Q: What does ML-DFT-HSE06 give for Pa2Te5 (space group C2/c)?
A: The predicted E_gap is 0.20 eV.

Task: estimate the ML-DFT-HSE06 result for Sr₄Eu₂Fe₆Ag₃N₉ (space group C2/c).
Answer: predicted E_gap 0.19 eV

Q: What does ML-DFT-HSE06 give for Li₂S·5H₂O (space group Cmcm)?
A: The predicted E_gap is 5.11 eV.

Task: estimate the ML-evGW0 result for Sr3CaSb2O9 (space group P21/c).
Answer: predicted E_gap 5.87 eV

Task: estimate the ML-HSE06 with spin-orbit coupling result for SnMoSe₅ (space group Pca2₁).
Answer: predicted E_gap 0.95 eV

Task: estimate the ML-GW (G0W0 from HSE06) result for Mg₃CdSn₂P₄Se₂ (space group P1̄).
Answer: predicted E_gap 2.42 eV

Q: What does ML-DFT-HSE06 give for Ca2Sc3Sb3O14 (space group R-3m)?
A: The predicted E_gap is 4.56 eV.

Q: What does ML-DFT-HSE06 give for La₂₄PdIn₇O₄₈ (space group Cm)?
A: The predicted E_gap is 2.31 eV.